Estimates for ideal, clean interfaces

[surrogate r²SCAN+rVV10] Ti(0001) grown on SrHg(110): work per unit area to separate the interface into two free surfaces = 2.17 J/m2
[surrogate r²SCAN+rVV10] TiO2(112) [I4_1/amd] grown on InGaN2(010) [wurtzite (10-10)]: work per unit area to separate the interface into two free surfaces = 1.16 J/m2
[surrogate r²SCAN+rVV10] Si(111) grown on Ca3AsN(100): work per unit area to separate the interface into two free surfaces = 1.35 J/m2
[surrogate r²SCAN+rVV10] molybdite-structured MoO3(100)–Tl(0001) interface (remark: this method failed a lab check: a work of adhesion's change between two substrates): reversible work per unit area to separate the interface into two free surfaces = 0.79 J/m2
[surrogate r²SCAN+rVV10] Nb(110) grown on Cu3AsS4(110) (remark: this method failed a lab check: work of separation): work per unit area to separate the interface into two free surfaces = 3.27 J/m2
[surrogate r²SCAN+rVV10] P-6m2 MoP(10-11) on I4/mcm Hf2Si(101): work per unit area to separate the interface into two free surfaces = 4.08 J/m2
[surrogate r²SCAN+rVV10] NbRu(101) grown on ScS(100): work per unit area to separate the interface into two free surfaces = 2.03 J/m2
[surrogate r²SCAN+rVV10] I4mm Pb2ZrTiO6(100) [perovskite (110)] on Pnma YScO3(001): work per unit area to separate the interface into two free surfaces = 3.2 J/m2
[surrogate r²SCAN+rVV10] hexagonal Si3N4(10-10) grown on Bi2Al4O9(010): work per unit area to separate the interface into two free surfaces = 2.56 J/m2
[surrogate r²SCAN+rVV10] Pm-3m TiRu(110) on Pm-3m TiTc(111): work per unit area to separate the interface into two free surfaces = 4.47 J/m2
[surrogate r²SCAN+rVV10] Cmcm LaRh(001) on I4/mcm W2B(001): work per unit area to separate the interface into two free surfaces = 3.32 J/m2
[surrogate r²SCAN+rVV10] MgAu(100) grown on RhSi(110): work per unit area to separate the interface into two free surfaces = 2.47 J/m2